At the ML model of a learned potential level, amorphous As58Mg42 oxide shows a specific mass of 3.5 g/cc.

According to an ML model of a learned potential, amorphous Si71Sr24La5 oxynitride with 40% N has a specific mass of 3.4 g/cc.

At the ML model of a learned potential level, non-crystalline Si–Ti–Y–O–N (15 at.% Si, 14.6 at.% Ti, 8.9 at.% Y, 39.4 at.% O and 22.1 at.% N) shows a specific mass of 4.0 g/cc.

At the ML model of a learned potential level, amorphous Y48Al32Te20 oxide shows a specific mass of 4.6 g/cc.

At the ML model of a learned potential level, amorphous Ga68Al27Y5 oxynitride with 6% N shows a specific mass of 4.0 g/cc.

At the ML model of a learned potential level, non-crystalline GeS (atomic ratio Ge:S = 9:91) shows a specific mass of 2.1 g/cc.

At the ML model of a learned potential level, non-crystalline GeAsSbSe (atomic ratio Ge:As:Sb:Se = 4:43:22:31) shows a specific mass of 4.9 g/cc.

According to an ML model of a learned potential, amorphous Si78Sc13Al9 oxynitride with 17% N has a specific mass of 2.6 g/cc.

According to an ML model of a learned potential, non-crystalline AlTeS (atomic ratio Al:Te:S = 16:42:42) has a specific mass of 4.2 g/cc.

According to an ML model of a learned potential, amorphous Si56La22Al22 oxide has a specific mass of 3.3 g/cc.

According to an ML model of a learned potential, non-crystalline Si–Ti–O–N (26.2 at.% Si, 9.2 at.% Ti, 52.3 at.% O and 12.3 at.% N) has a specific mass of 2.7 g/cc.

At the ML model of a learned potential level, non-crystalline GeSiAsS (atomic ratio Ge:Si:As:S = 7:13:19:61) shows a specific mass of 2.4 g/cc.

According to an ML model of a learned potential, Si24Sb15Te61 glass (at.%) has a specific mass of 4.8 g/cc.

At the ML model of a learned potential level, non-crystalline GaAsSeS (atomic ratio Ga:As:Se:S = 7:14:53:26) shows a specific mass of 3.7 g/cc.

According to an ML model of a learned potential, amorphous Se31As11Ga8S50 has a specific mass of 3.2 g/cc.

According to an ML model of a learned potential, non-crystalline SiAsSe (atomic ratio Si:As:Se = 14:13:73) has a specific mass of 3.7 g/cc.

At the ML model of a learned potential level, non-crystalline GeAsTe (atomic ratio Ge:As:Te = 22:32:46) shows a specific mass of 5.1 g/cc.

According to an ML model of a learned potential, amorphous Si47Ti30Pd23 oxide has a specific mass of 3.1 g/cc.

At the ML model of a learned potential level, non-crystalline Si–Sr–Ti–O–N (23.5 at.% Si, 12.7 at.% Sr, 3.6 at.% Ti, 47 at.% O and 13.2 at.% N) shows a specific mass of 3.3 g/cc.

At the ML model of a learned potential level, amorphous As15Ga4Te74Se7 shows a specific mass of 5.5 g/cc.

At the ML model of a learned potential level, non-crystalline Si–Y–O–N (20.2 at.% Si, 18.6 at.% Y, 47.1 at.% O and 14.1 at.% N) shows a specific mass of 4.0 g/cc.

At the ML model of a learned potential level, amorphous Ge39Si6As6S41Se8 shows a specific mass of 3.5 g/cc.

At the ML model of a learned potential level, amorphous Si52Sc48 oxynitride with 23% N shows a specific mass of 3.2 g/cc.

According to an ML model of a learned potential, non-crystalline Si19.5Al11.2La5.4O63.9 has a specific mass of 3.0 g/cc.

At the ML model of a learned potential level, amorphous Si97Sc3 oxide shows a specific mass of 2.2 g/cc.

At the ML model of a learned potential level, amorphous As5Si7Te60Se28 shows a specific mass of 5.0 g/cc.

According to an ML model of a learned potential, non-crystalline Si15.5Mg14.7Sc9.6O60.2 has a specific mass of 2.9 g/cc.

According to an ML model of a learned potential, non-crystalline AsSeS (atomic ratio As:Se:S = 26:3:71) has a specific mass of 2.7 g/cc.

At the ML model of a learned potential level, amorphous As47La40Sc13 oxide shows a specific mass of 4.9 g/cc.

At the ML model of a learned potential level, amorphous Si57Al35Y8 oxynitride with 22% N shows a specific mass of 2.9 g/cc.

At the ML model of a learned potential level, amorphous Sb24Si9Se30Te37 shows a specific mass of 5.0 g/cc.

At the ML model of a learned potential level, non-crystalline Al24.1Si8.4La5.7O61.7 shows a specific mass of 3.4 g/cc.